| formula | space group | theory | volume per atom [Å³ per atom] |
|---|---|---|---|
| monoclinic Ag2BiPd2 | C2/m | ML-r2SCAN | 18.1 |
| tetragonal Cs2LiNiTe2 | P-4m2 | ML-HSE06+D3 | 31.0 |
| triclinic Au4SbTl2 | P-1 | ML-r2SCAN | 24.0 |
| rhombohedral Al12As15Ga4Si | R3m | ML-r2SCAN+rVV10 | 22.8 |
| hexagonal Co7Ni4P2RuSi2 | P6/mmm | ML-r2SCAN | 10.8 |
| orthorhombic AuCa8Pt2 | Cmce | ML-r2SCAN | 31.2 |
| SrNiCuZn5 | Imm2 | ML-r2SCAN | 17.0 |
| hexagonal AsCd3GeS4Zn3 | P6_3/mmc | ML-r2SCAN+rVV10 | 21.8 |
| rhombohedral Mg4Nb2O12W | R-3 | ML-r2SCAN | 10.9 |
| triclinic As6Sc5Sm | P1 | ML-r2SCAN+rVV10 | 21.5 |
| trigonal BeMg2N2 | P-3m1 | ML-r2SCAN | 10.4 |
| In3Ag3Sn | P63/m | ML-r2SCAN+rVV10 | 21.7 |
| tetragonal BCLi | P4_2/mnm | ML-HSE06 | 8.15 |
| trigonal Ga2Se4Zn | P-3m1 | ML-r2SCAN+rVV10 | 23.8 |
| monoclinic I3IrMg6O2 | C2/m | ML-r2SCAN+rVV10 | 20.5 |
| tetragonal C5Hf5O3Sr3 | P4/mmm | ML-r2SCAN | 14.6 |